Estimated by a model fitted to DFT

Formula; Space group; System; Theory; Remark; Result
low quartz (silicon(IV) oxide); -; O_{Si}-Na_{i} complex; ML-HSE06 hybrid DFT; shallow levels aren't counted; transition level below conduction band (-1/-2) 0.26 eV
indium monophosphide (InP); -; Ba_{In}-Na_{In} complex; ML-estimated HSE06 hybrid DFT; shallow levels aren't counted; transition level above valence band (-2/-3) 1.05 eV
ferroelectric orthorhombic hafnium(IV) oxide; -; Se_{O}-Si_{O} complex; ML-HSE06 hybrid DFT; shallow levels aren't counted; transition level above valence band (+2/0) 3.06 eV
aluminium nitride (AlN); -; La_{Al}-Mg_{Al} complex; surrogate HSE06 hybrid DFT; -; binding energy (positive if they attract) (La_Al(0) + Mg_Al(-1) → La_Al–Mg_Al(-1)) 0 eV
indium gallium zinc oxide (InGaZnO4); P2/m; Si_{O}-V_{In} complex, ordered mixed crystal; ML-predicted HSE06 hybrid DFT; -; binding energy (positive if they attract) (Fermi level at mid-gap) 6.64 eV
wurtzite GaN; P63mc; Ba on Ga's site next to Mn on Ga's site; ML-HSE06 hybrid DFT; -; binding energy (positive if they attract) (between neutral defects) 1 eV
wurtzite BeO; P63mc; Cl on O's site next to Mg on Be's site; ML-HSE06 hybrid DFT; shallow levels aren't counted; transition level above valence band (+1/-1) 7.69 eV
gallium monoarsenide (GaAs); -; calcium-for-gallium substitution next to vanadium at an interstitial site; ML-HSE06 hybrid DFT; -; binding energy (positive if they attract) (Fermi level at the conduction band's bottom) 0.35 eV
tetragonal strontium titanium trioxide; -; Sc_{Sr}-Se_{O} complex; estimated HSE06 hybrid DFT; shallow levels aren't counted; transition level above valence band (+3/+1) 1.31 eV
rutile GeO2; P42/mnm; Be on Ge's site next to Cu on Ge's site; surrogate HSE06 hybrid DFT; -; binding energy (positive if they attract) (between neutral defects) 1.2 eV
Al2O3; R-3c; P migration by the vacancy mechanism, corundum, on O's site, paired with a vacancy of O, charge -1; ML-predicted r2SCAN meta-GGA; -; migration barrier 4.84 eV
bixbyite diindium trioxide; Ia-3; Ca_{In}-Ca_{In} complex; ML-predicted HSE06 hybrid DFT; -; binding energy (positive if they attract) (Ca_In(0) + Ca_In(0) → Ca_In–Ca_In(0)) 0.9 eV
hexagonal lanthanum sesquioxide; -; Mo_{La}-V_{O} complex; ML-HSE06 hybrid DFT; -; binding energy (positive if they attract) (Mo_La(+3) + v_O(+2) → Mo_La–v_O(+5)) -0.15 eV
zircon-type hafnium(IV) silicate; -; interstitial sulfur diffusion, q=0; ML-estimated r2SCAN meta-GGA; -; migration barrier 0.59 eV
Cu2O; Pn-3m; Ba on Cu's site next to Ge on Cu's site; ML-estimated HSE06 hybrid DFT; -; binding energy (positive if they attract) (Ba_Cu(+1) + Ge_Cu(-1) → Ba_Cu–Ge_Cu(0)) 0.67 eV
4H-carborundum; -; Cu_{Si}-O_{C} complex; surrogate HSE06 hybrid DFT; -; binding energy (positive if they attract) (between neutral defects) 5.83 eV
C; Fd-3m; Cr on C's site next to interstitial Cl; ML-HSE06 hybrid DFT; shallow levels aren't counted; transition level above valence band (+2/+1) 0.8 eV
baddeleyite (zirconium(IV) oxide); -; F_{O}-Re_{Zr} complex; estimated HSE06 hybrid DFT; shallow levels aren't counted; transition level above valence band (+1/0) 4.49 eV
β-trisilicon tetranitride; -; Sn_{Si}-Zr_{Si} complex; ML-predicted HSE06 hybrid DFT; -; binding energy (positive if they attract) (Sn_Si(0) + Zr_Si(0) → Sn_Si–Zr_Si(0)) -0.09 eV
fluorite calcium difluoride; -; Cl_{F}-Ge_{Ca} complex; ML-predicted HSE06 hybrid DFT; shallow levels aren't counted; transition level above valence band (+2/0) 4.95 eV
anatase titanium(IV) oxide; I41/amd; P_{Ti}-F_{i} complex; ML-estimated HSE06 hybrid DFT; shallow levels aren't counted; transition level below conduction band (+2/+1) 2.9 eV
bulk 2H-moly disulfide; -; interstitial tungsten diffusion, q=+1; ML-estimated r2SCAN meta-GGA; -; migration barrier 1.24 eV
CuAu-I ordered In0.5Ga0.5As; -; Ca_{In}-Te_{As} complex, ordered mixed crystal; estimated HSE06 hybrid DFT; -; binding energy (positive if they attract) (between neutral defects) 1.04 eV
tungstenite (tungsten(IV) sulfide); P63/mmc; C_{S}-La_{W} complex; estimated HSE06 hybrid DFT; -; binding energy (positive if they attract) (C_S(0) + La_W(+1) → C_S–La_W(+1)) 1.37 eV